Compound, Symmetry, Functional, Hole effective mass [m_e]
MgZn2Cl6·6H2O, Immm, ML-r²SCAN+rVV10, 3.8